{"formula": "Cs4ZnGa12Bi6P4", "sg": "I-43m", "xc": "ML-DFT (r2SCAN)", "crystal binding energy relative to isolated atoms [eV/atom]": 2.76}
{"formula": "Ti3V3Si2", "sg": "R32", "xc": "ML-DFT (r2SCAN)", "crystal binding energy relative to isolated atoms [eV/atom]": 5.14}
{"formula": "Sc6Zn3Ga3Ag", "sg": "P4/mmm", "xc": "ML-DFT (r2SCAN)", "crystal binding energy relative to isolated atoms [eV/atom]": 3.57}
{"formula": "LuMoI2", "sg": "P-1", "xc": "ML-r2SCAN+rVV10", "crystal binding energy relative to isolated atoms [eV/atom]": 4.17}
{"formula": "CaMg3In9", "sg": "C2/m", "xc": "ML-DFT (r2SCAN)", "crystal binding energy relative to isolated atoms [eV/atom]": 2.37}
{"formula": "La5Zn2Ge", "sg": "I4/mcm", "xc": "ML-DFT (r2SCAN)", "crystal binding energy relative to isolated atoms [eV/atom]": 3.73}
{"formula": "Rb2CuBi2RuF18", "sg": "Cmm2", "xc": "ML-DFT (r2SCAN)", "crystal binding energy relative to isolated atoms [eV/atom]": 3.49}
{"formula": "Nd5Th3BiTe7", "sg": "P63/mmc", "xc": "ML-r2SCAN+rVV10", "crystal binding energy relative to isolated atoms [eV/atom]": 5.27}
{"formula": "CaSnN2", "sg": "Pna21", "xc": "ML-DFT (r2SCAN)", "crystal binding energy relative to isolated atoms [eV/atom]": 4.29}
{"formula": "Ra6As2PO", "sg": "P21/c", "xc": "ML-r2SCAN+rVV10", "crystal binding energy relative to isolated atoms [eV/atom]": 3.62}
{"formula": "C10H10Br2Cl4AgN2", "sg": "C2/c", "xc": "ML-r2SCAN+rVV10", "crystal binding energy relative to isolated atoms [eV/atom]": 4.38}
{"formula": "Ba2BiVO6", "sg": "Fm-3m", "xc": "ML-DFT (r2SCAN)", "crystal binding energy relative to isolated atoms [eV/atom]": 5.32}